Machine-learning estimates, not calculations

cubic NaBr (100) with an orthorhombic ThSe₂ (101) overlayer by ML-predicted r2SCAN+rVV10 => work of separation 0.17 J/m²
tetragonal Zr₃Si (110) with a hexagonal Nb₂GaC (0001) overlayer by ML-predicted r2SCAN+rVV10 => work of separation 4.22 J/m²